Machine-learned estimates follow: all values approximate what the named method would give, and none is a calculation or measurement. Some random noise has been added.

Property: relaxed work of separation (cost per unit area of detaching the film, with the impurity on the more favourable face); system: the interface between TiN(001) and NaCl(001) (rock salt structure) containing 11.6 atoms of B per square nanometre (remark: this method failed a lab check: a work of adhesion's change between two substrates); ML-r2SCAN+rVV10 value: 0.2 J/m2.
For a system consisting of the NiAl(110)/baddeleyite-type HfO2(111) interface with 1.4e15 C atoms per square centimetre (remark: this method failed a lab check: a work of adhesion's change between two substrates), the ML-r2SCAN+rVV10 relaxed separation work (lower of the values for leaving the impurity on the film or on the substrate) is 0.4 J/m2.
Our ML-r2SCAN+rVV10 estimate of the work of separation after relaxation for the CoAl(110)/rhombohedral MoB2-type MoB2(01-12) boundary decorated with 7.7e14 atoms/cm² of Cl (remark: this method has passed no lab check, and failed one on pairs that react) is 1.0 J/m².
For reference, the ML-r2SCAN segregation energy (best interface site versus semiconductor bulk, negative values favour pile-up) for the Zr_i defect at the plane of contact between Hf5Ge3 (Mn5Si3 type) and Si(111) (remark: an idealized interface) is -3.3 eV.
The bulk-to-interface transfer energy (dopant energy at the best interface site minus that in the semiconductor) that ML-r2SCAN assigns to amorphous Dy2O3 on SiGe(001) with one Li atom in an interstitial position at the interface (remark: an idealized interface; a learned potential made the glass) is -1.53 eV.
The interface segregation energy (referenced to the dopant inside the semiconductor, negative if the best interface site attracts it) obtained with ML-r2SCAN for Nb at an interstitial site at the interface of Si(111) with an overlayer of PdH (relaxed from COD 1539199) (remark: an idealized interface) is about -1.7 eV.
ML-r2SCAN+rVV10 puts the relaxed adhesion energy (work per area to split the interface, minimized over which surface keeps the impurity) for the Sn(100)/MoN(0001) (δ-MoN structure) interface after the addition of 3.5 atoms/nm² of O (remark: this method has passed no lab check, and failed one on pairs that react) at about 1.5 J/m².
With exchange and correlation described by ML-HSE06, the binding energy (drop in energy from two distant neutral defects to one neutral pair) for interstitial Ta directly beside an interstitial S atom in SiGe is about 0.8 eV.
Within ML-r2SCAN, the segregation energy (negative when the best interface site is more stable than a site inside the semiconductor) for the Ni interstitial at the Si(110) face beneath a layer of ScGe (CrB type) (remark: an idealized interface) comes to -2.7 eV.
If ML-r2SCAN is used for S on a host lattice site at an interface site in the Cr3Ga/Si(001) stack (remark: an idealized interface), the resulting segregation energy (dopant energy at the best interface site minus that inside the semiconductor) is -2.05 eV.
Estimated complex binding energy (sum of the two neutral formation energies minus that of the neutral pair) for substitutional Pd on the Ge site and one Sc atom in place of a host Ge atom in adjacent positions in the SiGe, ordered as zinc blende (the real alloy is random) lattice (ML-HSE06): about 0.6 eV.
For the neutral-pair binding energy of the O interstitial and an interstitial Nb atom on neighbouring sites in C, ML-HSE06 yields 4.9 eV.
For reference, the ML-r2SCAN+rVV10 work of separation after relaxation for Ga(010) in contact with WSi2(101) (molybdenum disilicide structure) across an interface containing 7.4e14 atoms/cm² of S (remark: this method has passed no lab check, and failed one on pairs that react) is 1.0 J/m2.
For the segregation energy (dopant energy at the best interface site minus that inside the semiconductor) for the La/SiGe(110) interface with a substitutional Mg atom (remark: an idealized interface), the ML-r2SCAN value is -1.5 eV.
Our ML-r2SCAN+rVV10 estimate of the relaxed adhesion energy (work per area to split the interface, minimized over which surface keeps the impurity) for a layer of V(110) on a substrate of LaInO3(100) (orthorhombic perovskite structure) with H at a coverage of 0.38 ML sandwiched between them (remark: this method failed a lab check: a work of adhesion's change between two substrates) is 2.80 J/m2.
According to ML-r2SCAN, the dopant segregation energy for the Zn interstitial at the junction of Be (hcp) and Ge(110) (remark: an idealized interface) equals -2.15 eV.
This section concerns a single B interstitial as a nearest neighbour of an interstitial Nb atom in SiGe, ordered as zinc blende (the real alloy is random) (remark: all defects neutral), whose pair binding energy in ML-HSE06 is 1.9 eV.
